Machine-learning estimates, not calculations

I4/mmm Pa(101) on Fm-3m KH(100); ML-predicted r2SCAN+rVV10 (remark: this method failed a lab check: work of separation); interfacial work of separation 0.91 J m-2